- C2/m TaSb2(10-1) on I4/mmm Ba2ZnN2(110): ML-r2SCAN+rVV10 with HSE06 band edges (remark: this method failed a lab check) Schottky barrier height for electrons 0.31 eV
- P42/mnm Ti2N(110) on P-6m2 InSe(0001): ML-r2SCAN+rVV10 with HSE06 band edges (remark: this method failed a lab check) Schottky barrier height for electrons 0.66 eV